ML-r2SCAN meta-GGA gives Hg<sub>3</sub>InTa<sub>3</sub>P<sub>6</sub>O<sub>26</sub> in R3, rhombohedral (at 300 K) a κ<sub>lat</sub> without phonon-isotope scattering of 0.89 W/mK. ML-r2SCAN meta-GGA gives ZnAs8Rh3Pb4 in P-1 a predicted band gap of 0.00 eV. ML-r2SCAN meta-GGA predicts that a neutral vacancy on the N sublattice in Nb<sub>5</sub>Hf<sub>8</sub>C<sub>2</sub>N<sub>10</sub> in C2/m, monoclinic (N-rich) has a formation energy of 1.72 eV. ML-r2SCAN meta-GGA gives SrCo<sub>3</sub>Sc<sub>4</sub> in Pmm2, orthorhombic an incompressibility of 52 GPa. ML-HSEsol gives MgAg<sub>15</sub>Te<sub>16</sub> in Im-3m, cubic a predicted band gap of 0.00 eV. ML-r2SCAN with HSE06 band edges gives F on Sn's site in Sn2O(CF2) in Pccn (remark: further charges may be stable) a (-1/0) acceptor level above the valence band of 0.72 eV. ML-r2SCAN+U+rVV10 predicts that the (01-1) surface of Cu5V2O10 in P-1 has a γ<sub>surf</sub> of 0.85 J/m^2. ML-r2SCAN meta-GGA gives the Ho₃AgSiS₇(10-10) surface in P6₃ (from the bulk band edges) (remark: 4f levels left out) a valence band maximum below the vacuum level of 5.92 eV. ML-r2SCAN with hybrid band edges predicts that amorphous Nb0.8Ti0.2O1.46N0.63 on 4H-SiC (remark: a learned potential made the glass; this method failed a lab check) has a conduction-band offset ΔE<sub>c</sub> (Nb<sub>0.8</sub>Ti<sub>0.2</sub>O<sub>1.46</sub>N<sub>0.63</sub> relative to 4H-SiC) of -0.77 eV. ML-r2SCAN meta-GGA predicts that a dilute Ru dopant in face-centered cubic palladium has a heat of solution ΔH<sub>sol</sub> from the pure element of 0.49 eV. ML-r2SCAN+rVV10 predicts that amorphous Ga13In11Te76 (remark: a learned potential made the glass) has an E<sub>form</sub> of -0.14 eV/atom. ML-r2SCAN+rVV10 gives amorphous Mo69Ga31 oxide (remark: a learned potential made the glass) a mass density (ρ) of 4.60 g cm⁻³.